{"compound": "AlxGa1−xAs (x = 0.625)/In0.125Al0.625Ga0.25P, strained to AlAs0.9375P0.0625 (001)", "method": "ML-HSE06 with spin–orbit coupling", "remark": "this method failed a lab check", "electron barrier from the first layer into the second [eV]": -0.39}
{"compound": "InAs0.6875P0.3125/GaAs0.25Sb0.75 on InP(001)", "method": "ML-HSE06 with spin–orbit coupling", "remark": "this method failed a lab check", "electron barrier from the first layer into the second [eV]": 0.65}
{"compound": "InAs0.125P0.75Sb0.125/In0.5Ga0.5As0.4375Sb0.5625, strained to InP (110)", "method": "ML-HSE06 with spin–orbit coupling", "remark": "this method failed a lab check", "electron barrier from the first layer into the second [eV]": 0.18}
{"compound": "ZnS1−xTex (x = 0.9375)/ZnxMg1−xSe (x = 0.125), strained to InP (001)", "method": "ML-HSE06 with spin–orbit coupling", "remark": "this method failed a lab check", "electron barrier from the first layer into the second [eV]": -0.42}
{"compound": "AlAs1−xSbx (x = 0.9375)/In0.25Al0.75As0.1875Sb0.8125, strained to GaAs (001)", "method": "ML-HSE06 with spin–orbit coupling", "remark": "this method failed a lab check", "electron barrier from the first layer into the second [eV]": 0.03}
{"compound": "Hg0.375Cd0.25Mg0.375S/InxAl1−xAs (x = 0.4375), strained to InP (110)", "method": "ML-HSE06 with spin–orbit coupling", "remark": "this method failed a lab check", "electron barrier from the first layer into the second [eV]": 0.66}
{"compound": "InAs1−xPx (x = 0.375)/GaSb, strained to GaSb (001)", "method": "ML-HSE06 with spin–orbit coupling", "remark": "this method failed a lab check", "electron barrier from the first layer into the second [eV]": 0.71}
{"compound": "ZnxCd1−xSe (x = 0.375)/GaP1−xSbx (x = 0.3125), strained to GaAs0.4375P0.5625 (001)", "method": "ML-HSE06 with spin–orbit coupling", "remark": "this method failed a lab check", "electron barrier from the first layer into the second [eV]": 0.65}